Approximate values from a learned model for known or invented materials (not first-principles results):

A Hᵢ center in rhombohedral COF (#148) was studied in ML-hybrid DFT (HSE06) (remark: further charges may be stable), where its transition level ε(0/+) measured from the VBM equals 3.38 eV.